Estimates, from a fitted model

For each compound: ML-estimated heat conductivity [W/(m K)]; ML-estimated heat of formation [eV atom⁻¹]; ML-estimated tensile modulus [GPa]; ML-estimated melting temperature T_m [kelvin]
CuCr1.8Sn0.2S4 (copper chromium tin sulfide) 1.97 -0.78 92 1400
HfMg4Si3 10.7 -0.31 125 1500
Ho3TaS7 0.85 -1.94 101 1800
H4MgO6S (C2/c) 1.84 -1.66 56 680
GaRbSb4Te8 0.463 -0.30 33.2 780
Ba2CoSe3 (barium cobalt selenide) (Pnma) 0.94 -1.63 52 1500
Zn2Ge (zinc germanide) 21.4 -0.04 91 790
Ga2GeO5 6.3 -2.16 176 1700
YbMg2Bi1.98P0.02 2.64 -0.62 59 1200
C2KO6Pr 1.45 -2.39 68 1200
EuCuN (europium copper nitride) 4.12 -0.74 115 1500
Cu3NbS1.54Se2.46 2.66 -0.63 63 1300
Hf0.99SiRu0.01O4 12.0 -3.54 301 2200
NaY0.87Lu0.13F4 (sodium yttrium lutetium fluoride) 3.99 -4.01 84 1200
YbGa5Pd0.01Co0.99 intermetallic 34.6 -0.43 134 1200
Br4C2Ca 1.55 -0.86 18.6 620